| Crystal | Space group | Theory | Im ε_inter at ħω = 1 eV |
|---|---|---|---|
| HfCoPtCu | Pmmm | ML-r2SCAN | 20.7 |
| Mg2Pd3Co5 | Cmc21 | ML-r2SCAN | 46.1 |
| Hf6CS2 | C2/m | ML-r2SCAN | 29.6 |
| Mg3Ni2S | P-3m1 | ML-r2SCAN | 25.0 |